# Predictions of a model fitted to DFT

[ML-DFT (r2SCAN)] glassy Si16.8Ta15.7Ti1.7O44.7N21.1 (remark: a learned potential made the glass): predicted gap with tail states = 2.36 eV
[ML-hybrid DFT (HSE06)] glassy Ta18.3Si14.4O53.2N14.1 (remark: a learned potential made the glass): predicted gap with tail states = 3.52 eV
[ML-r2SCAN+D3] amorphous Ge28Ga7Se49Te16 (remark: a learned potential made the glass): predicted gap without tail states = 1.36 eV
[ML-r2SCAN+D3] glassy AsSe (atomic ratio As:Se = 12:88) (remark: a learned potential made the glass): predicted gap without tail states = 1.62 eV
[ML-hybrid DFT (HSE06)] glassy Al18.8Y12.4La8.8O60 (remark: a learned potential made the glass): predicted gap with tail states = 5.19 eV
[ML-hybrid DFT (HSE06)] glassy Ta12.5Si11.8Mg10.4O65.3 (remark: a learned potential made the glass): predicted gap with tail states = 5.05 eV
[ML-hybrid DFT (HSE06)] glassy Si19.4Al9.9Mg9.1Ti2.9O38.7N19.9 (remark: a learned potential made the glass): predicted gap with tail states = 3.52 eV
[ML-DFT (r2SCAN)] glassy Al11.2Ta10.9La9.8Si3.2O65 (remark: a learned potential made the glass): predicted gap with tail states = 4.10 eV
[ML-hybrid DFT (HSE06)] glassy Si26.6Al4.4Ta2.7O66.4 (remark: a learned potential made the glass): predicted gap with tail states = 5.38 eV
[ML-r2SCAN+D3] glassy GeAsTeSe (atomic ratio Ge:As:Te:Se = 8:35:50:7) (remark: a learned potential made the glass): predicted gap without tail states = 1.08 eV
[ML-r2SCAN+D3] amorphous Sb16Ge12Te55S17 (remark: a learned potential made the glass): predicted gap without tail states = 1.09 eV
[ML-DFT (r2SCAN)] amorphous Sb51Mg49 oxynitride with 5% N (remark: a learned potential made the glass): predicted gap with tail states = 2.65 eV